To the reader: each result here is what a machine-learned model estimates the named functional would give, not a calculation or measurement. Some random noise has been added.

For Cu(111)/Fe2P-structured Pd₂Si(101̄1) with 11.7 atoms of C per square nanometre between film and substrate (remark: this method has passed no lab check, and failed one on pairs that react), we find the surrogate r2SCAN+rVV10 impurity-modified work of separation to be 1.37 J m-2.
Property: binding energy (positive if they attract) (between neutral defects); system: Ba on Ge's site next to Ru on Si's site in zinc-blende SiGe (F-43m, an ordered alloy); surrogate HSE06 value: 1.9 eV.
The predicted binding energy (positive if they attract) (between neutral defects) for a vacancy of Ge next to interstitial Na in zinc-blende SiGe (F-43m, an ordered alloy), using surrogate HSE06, is 1.0 eV.
For the binding energy of the complex (neutral pair from neutral constituents, isolated defects minus complex) of a tellurium atom occupying a nitrogen lattice site next to a tungsten atom occupying an aluminum lattice site in wurtzite AlN, surrogate HSE06 yields about 0.89 eV.
Within the surrogate r2SCAN approximation, the segregation energy (minimum dopant energy over interface sites minus its energy within the semiconductor) for an interface between Ta₀.₈B₀.₂O₂.₃ and Si₃Ge(001) containing a single Mn interstitial (remark: an idealized interface; a learned potential made the glass) takes the value -0.3 eV.
Surrogate HSE06 puts the binding energy for neutral pair from neutral constituents (positive = bound) for an In–Au defect pair (In_Si–Au_i) in zinc-blende Si0.5Ge0.5 (long-range-ordered alloy) at 1.0 eV.
Method: surrogate r2SCAN+rVV10; property: interfacial work of separation (both surfaces relaxed, impurity retained by the one that binds it more strongly); structure: ZrO₂(1̄11) (baddeleyite type) covered first with Cl at an areal density of 9.8 nm^-2 and then with Bi(0001) (remark: this method failed a lab check: a work of adhesion's change between two substrates); value: about 0.3 J m-2.
At the surrogate HSE06 level, the pairing energy (energy released on pairing) for neutral defects for a pair made of arsenic on a lattice site and nickel on a lattice site in diamond cubic Si is about 1.79 eV.
Q: What is the surrogate HSE06 binding energy (positive if they attract) (between neutral defects) for a defect pair of a niobium substitutional and a zirconium substitutional (Nb(Si)–Zr(Si)) in elemental silicon-I? A: 2.24 eV.
Next is an interface holding Cl at an areal density of 7.5 nm^-2 between Rh(111) and Sr-ended orthorhombic perovskite-structured SrHfO₃(101) (remark: this method failed a lab check: a work of adhesion's change between two substrates), where surrogate r2SCAN+rVV10 puts the impurity-modified work of separation at about 0.9 J m-2.
With surrogate HSE06, the binding energy (positive if they attract) (between neutral defects) for the V<sub>B</sub>-N<sub>As</sub> complex in zinc-blende BAs is 2.0 eV.
[surrogate HSE06] The association energy for neutral defects (positive = bound) for the chlorine–fluorine complex (Cl$_{As}$–F$_{As}$) in cubic BAs (F$\bar{4}$3m) is 1.4 eV.
Estimated binding energy (energy cost of separating the pair) for neutral pair from neutral constituents for Cr in an interstitial position paired with C in an interstitial position in c-boron nitride (surrogate HSE06): 5.6 eV.
At the surrogate r2SCAN level, the relaxed work of separation (cost per unit area of detaching the film, with the impurity on the more favourable face) for Cr(110) on TiSi-ended Mn5Si3-structured Ti₅Si₃(101̄1) with Mn at an areal density of 12.3 nm^-2 between them (remark: not checked against measurements) is 4.6 J m-2.
For the S-Bi pair (S<sub>Ge</sub>–Bi<sub>Ge</sub>) in diamond-cubic Ge, the surrogate HSE06 binding energy (positive if they attract) (between neutral defects) is about 1.3 eV.
The surrogate r2SCAN+rVV10 result for the relaxed interfacial work of separation of an interface holding S at a dose of 1.1e15 cm^-2 between TiN(001) and Hf-ended orthorhombic perovskite-structured SrHfO₃(101) (remark: this method failed a lab check: a work of adhesion's change between two substrates) is 0.2 J m-2.
Surrogate r2SCAN | an extra S atom between lattice sites placed at the Sc₅Si₃-on-Ge(001) interface (remark: an idealized interface) | segregation energy (final minus initial energy as the dopant leaves the semiconductor interior for the best interface site) | about -4.1 eV
At the surrogate HSE06 level, the complex binding energy (sum of the two neutral formation energies minus that of the neutral pair) for a complex of an added S atom on top of the layer and a single vanadium adatom at nearest-neighbour separation in WSe₂ monolayer is about 2.95 eV.
